Machine-learning estimates, not calculations

Crystal	Space group	Case	Theory	Result
3C-silicon carbide	-	Ge substituting for Si adjacent to Ge substituting for Si	ML-predicted HSE06	binding energy (positive if they attract) (Fermi level at the conduction band's bottom) -0.06 eV
monoclinic zirconium oxide	P21/c	Cr at an interstitial site adjacent to Ga substituting for Zr	ML-HSE06	binding energy (positive if they attract) (Ga_Zr(-1) + Cr_i(0) → Ga_Zr–Cr_i(-1)) 0.66 eV
sapphire (aluminium oxide)	-	Li at an interstitial site adjacent to Zr substituting for Al	estimated HSE06	binding energy (positive if they attract) (Zr_Al(0) + Li_i(-1) → Zr_Al–Li_i(-1)) 2.03 eV
baddeleyite-type hafnium dioxide	-	P substituting for O adjacent to Cd substituting for Hf	surrogate HSE06	binding energy (positive if they attract) (between neutral defects) 4.63 eV
diamond cubic silicon	-	Na at an interstitial site adjacent to F at an interstitial site	surrogate HSE06	binding energy (positive if they attract) (F_i(+1) + Na_i(+1) → F_i–Na_i(+2)) -0.15 eV
α-quartz silicon dioxide	-	Be at an interstitial site adjacent to Ga substituting for Si	ML-estimated HSE06	binding energy (positive if they attract) (Ga_Si(-1) + Be_i(+2) → Ga_Si–Be_i(+1)) 3.01 eV
β-Si3N4	P63/m	Cd on Si's site next to Hf on Si's site	surrogate HSE06	binding energy (positive if they attract) (Fermi level at the conduction band's bottom) -1.62 eV